compound & symmetry & functional & elastic stiffness constant C$_{66}$ [GPa] \\
\hline
FrH$_{2}$AsO$_{4}$ & Fdd2, orthorhombic & ML-r²SCAN & 12.2 \\
SrAg$_{2}$VS$_{4}$ & I222, orthorhombic & ML-r²SCAN & 19.5 \\
F$_{2}$NiZn$_{4}$Ge$_{3}$ & P$\bar{4}$m2, tetragonal & ML-r²SCAN & 26.2 \\
LaPd$_{4}$Zn & C2/m, monoclinic & ML-r²SCAN & 38.5 \\
BaNiZnGa$_{2}$ & P4/mmm, tetragonal & ML-r²SCAN & 26.7 \\
BaPd$_{6}$Co & P4/mmm, tetragonal & ML-r²SCAN & 44.0 \\
CsTl(SeH)$_{2}$ & I4/m, tetragonal & ML-r2SCAN+rVV10 & 9.0 \\
Li$_{2}$Ti & Cmcm, orthorhombic & ML-r²SCAN & 23.0 \\